1. Co5Zn2AlSi2 (space group P4mm): ML-r²SCAN size of the spin polarisation at Fermi level 1.0 %
2. CaAu2Zn6 (space group P4/mmm): ML-r²SCAN interband ε2 (1 eV) 37.6
3. Zr5AlSb2 (space group I4/mcm): ML-r²SCAN permittivity at 633 nm (ε1) 0.4
4. AlPdAg2 (space group P2/m): ML-r²SCAN volume 16.0 Å³/atom
5. InCoAl5 (space group P4/mmm): ML-r²SCAN least unscreened plasma energy over polarisations 4.67 eV
6. Mn7Ga7Co7Cu8Sn (space group Pnma): ML-r²SCAN spin polarisation of current 71 %
7. Zn11Nb (space group Cmmm): ML-r²SCAN resistivity times mean free path 17.9 ×10⁻¹⁶ Ω m²
8. Sr4Fe3ScO12 (space group Im-3m): ML-r2SCAN+U reflectance (633 nm) 17.4 %